Neural-network predictions for materials that may not exist.

ML-r²SCAN run on K7Ba2LiFe14S16 (R3m) finished: ΔE to next VB (same spin) = 0.013 eV
ML-r2SCAN+U run on Co3Mn3Nb2O16 (P1) finished: ΔE to next VB (same spin) = 0.034 eV
ML-r2SCAN+U run on Rb2NaMnF6 (I4/m) finished: ΔE to next VB (same spin) = 1.665 eV
ML-r²SCAN run on Sr3PrV2O9 (P63/m) finished: ΔE to next VB (same spin) = 0.000 eV
ML-r²SCAN run on GdCrSeS2 (Pnma) finished: ΔE to next VB (same spin) = 0.051 eV
ML-r2SCAN+rVV10 run on MnSnTe2 (P-4m2) finished: ΔE to next VB (same spin) = 0.386 eV
ML-r2SCAN+rVV10 run on CH8CuN2O5P2 (C2/c) finished: ΔE to next VB (same spin) = 0.005 eV
ML-r2SCAN+U run on NaMnVO4 (Pnma) finished: ΔE to next VB (same spin) = 0.000 eV
ML-r²SCAN run on Sr7Ir(BO3)6 (R-3) finished: ΔE to next VB (same spin) = 0.041 eV
ML-r²SCAN run on AlMo2S4 (C2/c) finished: ΔE to next VB (same spin) = 0.077 eV
ML-r2SCAN+U run on Tc15VO24 (P1) finished: ΔE to next VB (same spin) = 0.032 eV
ML-r2SCAN+U run on Ba4Mn3Co2O14 (R-3) finished: ΔE to next VB (same spin) = 0.011 eV
ML-r2SCAN+rVV10 run on NaVCrFeSe5 (P21) finished: ΔE to next VB (same spin) = 0.042 eV
ML-r2SCAN+U run on NiV2S6 (Pbcn) finished: ΔE to next VB (same spin) = 0.011 eV
ML-r2SCAN+U run on SnCrO4 (Pnma) finished: ΔE to next VB (same spin) = 0.006 eV
ML-r²SCAN run on HgMnZn(PO4)2 (P-1) finished: ΔE to next VB (same spin) = 0.065 eV
ML-r2SCAN+U+rVV10 run on Sr2VI6 (P1) finished: ΔE to next VB (same spin) = 0.020 eV
ML-r2SCAN+U+rVV10 run on MnPtSnF6 (P1) finished: ΔE to next VB (same spin) = 0.212 eV
ML-r²SCAN run on AlCd4Co3I4O24 (P1) finished: ΔE to next VB (same spin) = 0.031 eV
ML-r²SCAN run on MnCrNbO6 (P312) finished: ΔE to next VB (same spin) = 0.054 eV
ML-r2SCAN+rVV10 run on PuTcI6Cl6 (Pnma) finished: ΔE to next VB (same spin) = 0.007 eV
ML-r²SCAN run on MnSe2F11 (Ibam) finished: ΔE to next VB (same spin) = 0.010 eV
ML-r2SCAN+U run on Li2CoF4 (Imma) finished: ΔE to next VB (same spin) = 0.019 eV
ML-r²SCAN run on SrCuMgF7 (P21/c) finished: ΔE to next VB (same spin) = 0.000 eV
ML-r2SCAN+U run on Li2CoO2 (P-3m1) finished: ΔE to next VB (same spin) = 0.015 eV
ML-r²SCAN run on Cu2MnSnO2S2 (C2) finished: ΔE to next VB (same spin) = 0.019 eV
ML-r2SCAN+U run on SrBi2NiO5 (Immm) finished: ΔE to next VB (same spin) = 0.202 eV
ML-r2SCAN+rVV10 run on RuOBr2 (Immm) finished: ΔE to next VB (same spin) = 0.020 eV
ML-r2SCAN+U run on CoMnTaO6 (P42nm) finished: ΔE to next VB (same spin) = 0.060 eV
ML-r2SCAN+U run on Tl2Fe2PdF11 (P21) finished: ΔE to next VB (same spin) = 0.070 eV
ML-r²SCAN run on La5ZnIr3O16 (P-1) finished: ΔE to next VB (same spin) = 0.034 eV
ML-r2SCAN+U run on InCrLuO6 (P42nm) finished: ΔE to next VB (same spin) = 0.038 eV